Estimated by a model fitted to DFT

- In(101)/MgPd(100): surrogate r2SCAN+rVV10 separation work 2.83 J/m^2
- Au(111)/BaO-ended cubic perovskite-structured BaSnO3(001) interface: surrogate r2SCAN+rVV10 (remark: this method failed a lab check: a work of adhesion's change between two substrates) ideal work of separation (W_sep) 0.58 J/m^2
- Mo(110)/delafossite-structured PdCoO2(01−12) interface: surrogate r2SCAN+rVV10 (remark: this method has passed no lab check, and failed one on pairs that react) ideal work of separation (W_sep) 3.61 J/m^2
- HoS(100)/tetragonal ZrO2(100): surrogate r2SCAN+rVV10 (remark: this method failed a lab check: work of separation) separation work 1.28 J/m^2
- LaInO3(001)/RbLuS2(10-14): surrogate r2SCAN+rVV10 separation work 0.76 J/m^2
- VP(10-10)/6H SiC(10-10): surrogate r2SCAN+rVV10 (remark: this method failed a lab check: work of separation) separation work 2.34 J/m^2
- Sb(0001) on TiSi(110) (FeB structure): surrogate r2SCAN+rVV10 (remark: this method has passed no lab check, and failed one on pairs that react) ideal work of separation (W_sep) 0.94 J/m^2
- WC(10-11)/BaNiO3(10-10): surrogate r2SCAN+rVV10 (remark: this method failed a lab check: work of separation) separation work 1.98 J/m^2
- P3121 BaZnO2(10-10) on I41/amd HfSiO4(100): surrogate r2SCAN+rVV10 separation work 1.77 J/m^2
- ZrB12(111)/Ag(111): surrogate r2SCAN+rVV10 separation work 2.25 J/m^2
- Au(001)/B-ended rhombohedral MoB2-structured MoB2(0001) interface: surrogate r2SCAN+rVV10 (remark: this method has passed no lab check, and failed one on pairs that react) ideal work of separation (W_sep) 2.44 J/m^2
- Hf(0001)/In2O3(0001) (corundum type) interface: surrogate r2SCAN+rVV10 (remark: this method failed a lab check: a work of adhesion's change between two substrates) ideal work of separation (W_sep) 4.9 J/m^2
- VTc(111)/rhombohedral Al2O3(0001): surrogate r2SCAN+rVV10 (remark: this method failed a lab check: work of separation) separation work 2.15 J/m^2
- ZrTe5(010)/TiAl3(101): surrogate r2SCAN+rVV10 separation work 1.23 J/m^2
- YSi(010)/bcc W(100): surrogate r2SCAN+rVV10 separation work 3.07 J/m^2
- SrTl(110)/Rb3AuO(110): surrogate r2SCAN+rVV10 (remark: this method failed a lab check: work of separation) separation work 0.82 J/m^2
- Ta2N(0001)/PbTe(110): surrogate r2SCAN+rVV10 (remark: this method failed a lab check: work of separation) separation work 2.04 J/m^2
- MnAs(10-10)/cubic PbTiO3(110): surrogate r2SCAN+rVV10 (remark: this method failed a lab check: work of separation) separation work 0.8 J/m^2
- PdTe2(0001)/Na(100): surrogate r2SCAN+rVV10 separation work 1.19 J/m^2
- Pm-3m LaCd(100) on Fd-3m Ge(100): surrogate r2SCAN+rVV10 (remark: this method failed a lab check: work of separation) separation work 3.63 J/m^2
- SrTiO3(110)/Cu3VS4(110): surrogate r2SCAN+rVV10 separation work 0.87 J/m^2
- CoPt(100)/Bi2SiO5(110): surrogate r2SCAN+rVV10 (remark: this method failed a lab check: work of separation) separation work 1.53 J/m^2
- Au(111)/RbLaSe2(10-14): surrogate r2SCAN+rVV10 (remark: this method failed a lab check: work of separation) separation work 0.8 J/m^2
- cubic LaAlO3(110)/Cu2SnS3(010): surrogate r2SCAN+rVV10 separation work 1.48 J/m^2
- PdGe(011)/BaAg2(011): surrogate r2SCAN+rVV10 separation work 1.75 J/m^2
- Fm-3m Ag(110) on P-3m1 Pr2O2S(0001): surrogate r2SCAN+rVV10 (remark: this method failed a lab check: work of separation) separation work 0.79 J/m^2
- P4/mmm NbRu(101) on Pnma TiB(001): surrogate r2SCAN+rVV10 separation work 4.65 J/m^2
- Im-3m Fe(110) on P63/mmc Ti2AlN(0001): surrogate r2SCAN+rVV10 separation work 5.12 J/m^2
- Ca(100)/SiS2(110): surrogate r2SCAN+rVV10 (remark: this method failed a lab check: work of separation) separation work 0.44 J/m^2
- P6/mmm HfB2(0001) on P21 Te2O5(001): surrogate r2SCAN+rVV10 (remark: this method failed a lab check: work of separation) separation work 4.1 J/m^2
- Mo2GaC(10-12)/NbSe2(0001): surrogate r2SCAN+rVV10 separation work 1.57 J/m^2
- PbS(110)/SrN6(011): surrogate r2SCAN+rVV10 separation work 0.48 J/m^2